Surrogate-model predictions

| Compound | Symmetry | System | Functional | Remark | Result |
|---|---|---|---|---|---|
| diamond-cubic Ge | Fd-3m | first-neighbour pair formed by substitutional Sn on the Ge site and one O atom in place of a host Ge atom | ML-predicted HSE06 | - | binding energy of the +2 complex 0.54 eV |
| zinc-blende BAs | - | single C interstitial adjacent to the Ni interstitial | ML-predicted HSE06 | - | binding energy (positive if they attract) (C_i(+2) + Ni_i(0) → C_i–Ni_i(+2)) 0.4 eV |
| diamond (C) | - | hydrogen atom at an interstitial site beside a Ca_C substitution | ML-estimated HSE06 | shallow levels aren't counted | energy of the 0/-1 transition below the conduction band bottom 3.12 eV |
| cubic BN | - | nearest-neighbour configuration of interstitial Cl and substitutional As on the B site | ML-estimated HSE06 | shallow levels aren't counted | E(0/-1) − E_VBM 4.42 eV |
| θ-Al2O3 | - | V_O defect in the first coordination shell of Nb occupying one Al site | surrogate HSE06 | - | binding energy when E_F lies at mid-gap 0.9 eV |
| monoclinic HfO2 | P21/c | nearest-neighbor pair of carbon replacing an oxygen atom and a bromine atom occupying an oxygen site | surrogate HSE06 | - | binding energy evaluated at the conduction band's bottom 0.2 eV |
| CdTe | F-43m | +1 state of substitutional Nb on the Cd sublattice diffusing with a Cd vacancy, zinc-blende | ML-estimated HSE06 | - | migration enthalpy 1.64 eV |
| fluorite CaF2 | - | nearest-neighbor pair of Y replacing a Ca atom and P on the F site | ML-estimated HSE06 | - | pair binding energy at total charge +1 0.45 eV |
| β-Ga2O3 | - | Ge in place of one Ga atom beside a Cd atom occupying a Ga site | surrogate HSE06 | shallow levels aren't counted | +1/0 level relative to the VBM 0.59 eV |
| zircon, ZrSiO4 | - | +1 state of Ta interstitial | ML-HSE06 | - | kinetic barrier to long-range diffusion 0.63 eV |
| diamond cubic Si | Fd-3m | Pd_Si substitutional defect next to a single F interstitial | surrogate HSE06 | - | neutral-state association energy 1.34 eV |
| hexagonal La2O3 | - | Hf on La's site next to Te on O's site | ML-HSE06 | - | complex binding energy for total charge -3 1.04 eV |